* Ta8Hf (I4/mmm, no. 139): ML-r²SCAN sound velocity vT (shear mode) 1.9 km s⁻¹
* C20H18CdP2Se10 (P-1): ML-r2SCAN+rVV10 sound velocity vT (shear mode) 1.5 km s⁻¹